1. (10-1) Sr3Tl2O6 surface in C2/m: ML-r2SCAN E_vac − E_VBM 4.64 eV
2. (100) Ga2InRhO6 surface in P21/m: ML-r2SCAN E_vac − E_VBM 5.35 eV
3. KInSe2 in I4/mcm, (312) surface: ML-r2SCAN+rVV10 E_vac − E_VBM 5.10 eV
4. InP2 in Pbam, (010) surface: ML-r2SCAN+D4 E_vac − E_VBM 5.10 eV
5. Be4H7Cl in Pmn21, (010) surface: ML-r2SCAN+rVV10 E_vac − E_VBM 7.64 eV
6. (100) YAgTi2O6 surface in Pmc21: ML-r2SCAN E_vac − E_VBM 5.83 eV
7. Ba5Si2N6 in C2/c, (11-1) surface: ML-r2SCAN E_vac − E_VBM 1.66 eV
8. (101) TlAgF2 surface in Pnma: ML-r2SCAN E_vac − E_VBM 5.13 eV
9. (001) Bi3N2O2F11 surface in P-1: ML-r2SCAN+rVV10 E_vac − E_VBM 7.97 eV
10. calcium molybdate (CaMoO4) in I41/a, (001)-oriented surface: ML-r2SCAN E_vac − E_VBM 7.76 eV
11. (011) Cs2Li3In3Ga2S10 surface in P-1: ML-r2SCAN+rVV10 E_vac − E_VBM 5.18 eV
12. (010) Cd5InBi2P3 surface in Cc: ML-r2SCAN+rVV10 E_vac − E_VBM 4.67 eV
13. (0001) Ba3Ge2Te4 surface in P-3m1: ML-r2SCAN+rVV10 E_vac − E_VBM 5.22 eV
14. NbSbO5 in Cc, (110) surface: ML-r2SCAN E_vac − E_VBM 7.94 eV
15. (010) SbCrTiO5 surface in Pnma: ML-r2SCAN E_vac − E_VBM 5.37 eV
16. (11-1) Ca3Zr2O6 surface in C2/c: ML-r2SCAN E_vac − E_VBM 2.85 eV
17. Al7P5Se3 in Pmc21, (010) surface: ML-r2SCAN+rVV10 E_vac − E_VBM 5.94 eV
18. (102) Al8TlPt2Se9S2 surface in P21: ML-r2SCAN E_vac − E_VBM 5.32 eV
19. (120) RbKRuO4 surface in P21/m: ML-r2SCAN E_vac − E_VBM 4.05 eV
20. periclase (magnesium oxide), (331)-oriented surface: ML-r2SCAN+U E_vac − E_VBM 5.32 eV
21. (021) Zn3Be2S5 surface in Cm: ML-r2SCAN E_vac − E_VBM 6.50 eV
22. (100) Sc3GaO6 surface in P21/m: ML-r2SCAN+rVV10 E_vac − E_VBM 6.78 eV
23. (10-14) Ca3NiMnSe6 surface in R-3c: ML-r2SCAN E_vac − E_VBM 4.84 eV
24. (100) TiRu3N8O28 surface in Pnma: ML-r2SCAN E_vac − E_VBM 7.24 eV